Machine-learning estimates, not calculations

Compound, Functional, Remark, W_sep [J m-2]
tetragonal FePd (001)/tetragonal BaNb4O6 (001), ML-predicted r²SCAN+rVV10, -, 2.79
tetragonal Pd4S (110)/trigonal Ti2O (01-11), ML-predicted r²SCAN+rVV10, -, 3.77
hexagonal Ta5N6 (0001)/InSe (0001) [P63/mmc], ML-predicted r²SCAN+rVV10, this method failed a lab check: work of separation, 1.42
P3121 IrGe4(10-11) on Pm-3n Cr3Si(100), ML-predicted r²SCAN+rVV10, -, 3.44
wurtz-kesterite Ag2ZnSiS4 (010)/orthorhombic YCuS2 (001), ML-predicted r²SCAN+rVV10, -, 0.5
cubic YP (100)/rock-salt GdSb (100), ML-predicted r²SCAN+rVV10, -, 1.12
trigonal Sb2Te (0001)/orthorhombic TlF (100), ML-predicted r²SCAN+rVV10, this method failed a lab check: work of separation, 0.27
AlB2-type YSi2 (11-20)/hexagonal Hf5Ge3 (0001), ML-predicted r²SCAN+rVV10, -, 2.9
monoclinic TaSb2 (10-1)/cubic ScS (100), ML-predicted r²SCAN+rVV10, -, 1.1
δ-Ni2Si (001)/rhombohedral Ba3W2O9 (01-12), ML-predicted r²SCAN+rVV10, this method failed a lab check: work of separation, 0.99
monoclinic MgMoO4 (110)/orthorhombic TlI (010), ML-predicted r²SCAN+rVV10, -, 0.26
Nb2O5 (110) (B-type pentoxide type)/Ba (110) interface, ML-predicted r²SCAN+rVV10, this method failed a lab check: a work of adhesion's change between two substrates, 2.16
CsCl-type YbIn (110)/fluorite-type NiSi2 (110), ML-predicted r²SCAN+rVV10, -, 2.38
cubic TiC (100)/tetragonal HfH2 (112), ML-predicted r²SCAN+rVV10, -, 2.53
tetragonal Mo3B2 (100)/rhombohedral HgIn (01-12), ML-predicted r²SCAN+rVV10, -, 2.48
bcc Li (110)/trigonal TiS2 (0001), ML-predicted r²SCAN+rVV10, this method failed a lab check: work of separation, 2.25
CsCl-type SmRh (110)/zircon-type ZrSiO4 (110), ML-predicted r²SCAN+rVV10, this method failed a lab check: work of separation, 1.68
bct Pa (110)/B2 ErMg (100), ML-predicted r²SCAN+rVV10, -, 2.63
hexagonal Be (10-10)/cubic Mo3Ge (100), ML-predicted r²SCAN+rVV10, -, 3.9
hexagonal Hf5Ge3 (10-10)/hexagonal PtSb (10-10), ML-predicted r²SCAN+rVV10, -, 2.96
I41/amd YSi2(101) on Pm-3m PrHg(110), ML-predicted r²SCAN+rVV10, -, 1.88
Fd-3m LuRh2(111) on Cmc21 MoP2(010), ML-predicted r²SCAN+rVV10, -, 3.47
cubic Pd3Sn (111)/L12 Ni3Si (110), ML-predicted r²SCAN+rVV10, -, 3.66
orthorhombic PdF4 (100)/rutile CoF2 (101), ML-predicted r²SCAN+rVV10, -, 1.17